Machine-learning estimates, not calculations

ML-HSE06 predicts that a Fe atom occupying a Si lattice site next to an Y atom occupying a Si lattice site in zircon-type hafnium(IV) silicate has an E<sub>b</sub> for Fe<sub>Si</sub><sup>2-</sup> + Y<sub>Si</sub><sup>-</sup> -> (Fe<sub>Si</sub>–Y<sub>Si</sub>)<sup>3-</sup> (positive if bound) of -0.52 eV. ML-estimated HSE06 predicts that a B atom occupying a Sn lattice site next to a Ca atom occupying a Sn lattice site in rutile tin(IV) oxide (space group P4<sub>2</sub>/mnm) has an E<sub>b</sub> for B<sub>Sn</sub><sup>-</sup> + Ca<sub>Sn</sub><sup>2-</sup> -> (B<sub>Sn</sub>–Ca<sub>Sn</sub>)<sup>3-</sup> (positive if bound) of -0.25 eV. surrogate HSE06 gives an Y atom occupying a Si lattice site next to a H interstitial in alpha-quartz silicon(IV) oxide an E<sub>b</sub> for neutral defects (positive if bound) of 5.91 eV. estimated HSE06 gives a substitutional Ag dopant next to a substitutional Ag dopant in elemental silicon an E<sub>b</sub> for Ag<sub>Si</sub><sup>0</sup> + Ag<sub>Si</sub><sup>0</sup> -> (Ag<sub>Si</sub>–Ag<sub>Si</sub>)<sup>0</sup> (positive if bound) of 1.71 eV.